Machine-learning estimates, not calculations

According to surrogate r2SCAN+rVV10, the tetragonal YSi2 (001)/Rb2HgO2 (001) interface (remark: this method failed a lab check: work of separation) has an ideal work of separation of 0.35 J/m2.

At the surrogate r2SCAN+rVV10 level, the NdMg2 (110)/Ag3PO4 (110) interface (remark: this method failed a lab check: work of separation) shows an ideal work of separation of 3.34 J/m2.

At the surrogate r2SCAN+rVV10 level, Ir (001) on LaGaO3 (120) (remark: this method failed a lab check: a work of adhesion's change between two substrates) shows an ideal work of separation of 1.76 J/m2.

At the surrogate r2SCAN+rVV10 level, Al(001) on WSi2(101) (molybdenum disilicide structure) (remark: this method has passed no lab check, and failed one on pairs that react) shows an ideal work of separation of 2.66 J/m2.